# ML estimates for known or invented materials (not calculations)

Crystal  Method  Remark  n-type barrier height [eV]
ML PdSe2/NbC(100) interface  ML-r2SCAN+rVV10 with HSE06 band edges  this method failed a lab check  0.72